At the ML-r²SCAN level, Sc2WC2(001) surface (space group #15) shows a surface energy of 2.11 J/m2. At the ML-r²SCAN level, Ba6PdAg(01-12) surface (space group #148) shows a surface energy of 0.34 J/m2. According to ML-r²SCAN+U+rVV10, the (010) surface of Sr(VO)2(PO4)2 (space group Fdd2) has a surface energy of 1.14 J/m2. According to ML-r²SCAN, Ta7CrFe8Sb8(100) surface (space group #216) has a surface energy of 2.09 J/m2.